Estimates, from a fitted model

For each compound: ML-estimated volume per atom V₀ [Å³]; ML-estimated bulk modulus [gigapascals]; ML-estimated linear coefficient of thermal expansion [ppm/°C]; ML-estimated melting point [K]
Tl(TeW)3 = 25.4 40 15.2 1380
Ba2BrP = 37.2 29 20.9 1583
CaCr2H4O10Rb2 = 14.03 27 22.9 838
Ge2Ir3Na2O16 = 13.44 55 12.2 882
BeF5RbZn = 14.20 33 20.6 914
BiCs2Se7Zr2 = 31.9 26 20.3 1214
H6C5O5I2 = 13.27 10 29.6 415
BiNdOSe2 = 23.9 64 14.7 1419